Estimates for ideal, clean interfaces

Q: What does ML-estimated r²SCAN+rVV10 give for P42/m La2Pd2O5(100) on P21/c Ag2SiS3(10-1)?
A: The work of separation per unit area is 0.91 J/m².